Surrogate-model predictions

{"compound": "bixbyite In2O3", "system": "hydrogen atom at an interstitial site beside an iron atom at an interstitial site", "method": "ML-predicted HSE06", "Fermi-level-dependent binding energy at the host's own trapped hole's level [eV]": -1}
{"compound": "wurtzite ZnO", "space_group": "P63mc", "system": "S on O's site next to Sb on Zn's site", "method": "ML-predicted HSE06", "binding energy for E_F pinned at mid-gap [eV]": -0.03}
{"compound": "β-Ga2O3", "system": "Fe_Ga-Na_Ga pair", "method": "surrogate HSE06", "remark": "shallow levels aren't counted", "energy of the +2/+1 transition above the valence band top [eV]": 0.25}
{"compound": "zinc-blende GaAs", "system": "Ag_Ga-In_Ga pair", "method": "surrogate HSE06", "binding energy for all-neutral constituents [eV]": 0.01}
{"compound": "cubic Y2O3", "space_group": "Ia-3", "system": "Ni_i interstitial beside a cobalt atom at an interstitial site", "method": "ML-HSE06", "energy lowering upon pairing, Co_i(+2) + Ni_i(+2) → Co_i–Ni_i(+4) [eV]": -1.14}
{"compound": "monoclinic HfO2", "system": "W substituting for Hf paired with an extra, interstitial Fe atom", "method": "ML-estimated HSE06", "binding energy of the neutral pair [eV]": 0.42}
{"compound": "β-Si3N4", "system": "complex of carbon at a silicon site and interstitial manganese", "method": "estimated HSE06", "binding energy for C_Si(-1) + Mn_i(0) → C_Si–Mn_i(-1) [eV]": 3.38}
{"compound": "diamond-cubic Ge", "space_group": "Fd-3m", "system": "1NN complex of B at a site normally held by Ge with the Zn-on-Ge substitution", "method": "ML-HSE06", "binding energy of the complex formed via B_Ge(-1) + Zn_Ge(-2) → B_Ge–Zn_Ge(-3) [eV]": -0.6}
{"compound": "4H-SiC", "system": "O substituting for Si paired with a Mn atom at an interstitial site", "method": "estimated HSE06", "neutral complex dissociation energy [eV]": 2.56}
{"compound": "wurtzite AlN", "system": "single Mn interstitial paired with Ga at a site normally held by Al at nearest-neighbour distance", "method": "ML-HSE06", "fixed-charge binding energy (q = +4) [eV]": -0.01}
{"compound": "MoS2", "space_group": "P63/mmc", "system": "W(i), q = +6, bulk 2H", "method": "ML-estimated HSE06", "rate-limiting migration barrier [eV]": 1.58}
{"compound": "α-quartz SiO2", "space_group": "P3221", "system": "interstitial C beside a Ge_Si substitution", "method": "ML-estimated HSE06", "binding energy (attraction positive) for Ge_Si(0) + C_i(+2) → Ge_Si–C_i(+2) [eV]": 0.41}
{"compound": "CdTe", "space_group": "F-43m", "system": "nitrogen migration by the interstitial mechanism, zinc-blende, charge +1", "method": "ML-predicted r2SCAN", "diffusion barrier [eV]": 0.86}
{"compound": "tetragonal SnO", "system": "single Sn vacancy next to the C-on-Sn substitution", "method": "surrogate HSE06", "binding energy (positive if they attract) (Fermi level at the conduction band's bottom) [eV]": 0.7}
{"compound": "h-BN", "space_group": "P63/mmc", "system": "Be at a B site paired with Cl at a N site", "method": "estimated HSE06", "energy lowering upon pairing, Be_B(-1) + Cl_N(+2) → Be_B–Cl_N(+1) [eV]": 3.29}
{"compound": "Hf0.5Zr0.5O2 in hafnia's polar orthorhombic form, with Hf and Zr in alternate (001) planes", "system": "+2 state of mobile interstitial Fe", "method": "ML-estimated r2SCAN", "activation energy for migration [eV]": 2.59}
{"compound": "monoclinic ZrO2", "system": "single O interstitial as a nearest neighbour of the N_i defect", "method": "surrogate HSE06", "remark": "shallow levels aren't counted", "ε(+2/+1) above the valence band maximum [eV]": 1.63}
{"compound": "fluorite CaF2", "system": "complex of Sc substituting for Ca and the F interstitial at nearest-neighbour separation", "method": "surrogate HSE06", "neutral complex dissociation energy [eV]": 6.86}
{"compound": "rhombohedral LaAlO3", "system": "Ga on O's site next to P on La's site", "method": "surrogate HSE06", "remark": "shallow levels aren't counted", "position of the 0/-1 level above the VBM [eV]": 3.31}
{"compound": "rutile SnO2", "system": "nearest-neighbour pair of one P atom in place of a host Sn atom and the Sc_Sn substitutional defect", "method": "ML-predicted HSE06", "remark": "shallow levels aren't counted", "+2/+1 level below the conduction band minimum [eV]": 2.61}
{"compound": "quartz-type GeO2", "system": "substitutional Zn on the Ge site with a single Ga atom replacing O as its nearest neighbour", "method": "ML-predicted HSE06", "remark": "shallow levels aren't counted", "-1/-2 charge-state transition energy above the VBM [eV]": 5.15}
{"compound": "theta-Al2O3", "space_group": "C2/m", "system": "complex of a Fe interstitial and a Ni interstitial", "method": "estimated HSE06", "binding energy of the pair in charge state +3 [eV]": -0.94}
{"compound": "diamond cubic Si", "system": "substitutional O impurity neighboring interstitial vanadium", "method": "ML-predicted hybrid DFT (HSE06)", "remark": "shallow levels aren't counted", "(+1/0) level relative to the valence band maximum [eV]": 0.81}
{"compound": "orthorhombic Si2N2O", "system": "complex of S replacing an O atom and Te in place of one N atom", "method": "ML-estimated HSE06", "binding energy of the +2 complex [eV]": 0.11}
{"compound": "YOF", "space_group": "R-3m", "system": "interstitial Mn carrying total charge +3, rhombohedral", "method": "surrogate r2SCAN", "migration barrier [eV]": 2.16}
{"compound": "cubic Sc2O3", "system": "nearest-neighbor pair of a vacant O site and Ta on the Sc site", "method": "ML-estimated HSE06", "pair binding energy (Ta_Sc(+2) + v_O(+2) → Ta_Sc–v_O(+4)) [eV]": -1.1}
{"compound": "diamond", "system": "single Cl atom replacing C paired with substitutional B on the C site at nearest-neighbour distance", "method": "surrogate HSE06", "binding energy (positive if they attract) (between neutral defects) [eV]": 5.85}
{"compound": "wurtzite GaN", "space_group": "P63mc", "system": "interstitial Fe next to interstitial vanadium (V, which isn't a vacancy)", "method": "ML-HSE06", "remark": "shallow levels aren't counted", "E_CBM - E(0/+) [eV]": 0.32}
{"compound": "hafnon (HfSiO4)", "system": "complex of Mo replacing a Hf atom and Y replacing a Hf atom", "method": "ML-HSE06", "energy gain upon Mo_Hf(-1) + Y_Hf(-1) → Mo_Hf–Y_Hf(-2) [eV]": -0.29}
{"compound": "anatase TiO2", "system": "C on O's site next to C on Ti's site", "method": "ML-HSE06", "binding energy of the +2 complex [eV]": 2.98}
{"compound": "hcp Co", "space_group": "No. 194", "system": "vacancy-mediated vanadium diffusion on the cobalt sublattice", "method": "estimated r²SCAN", "migration barrier [eV]": 0.81}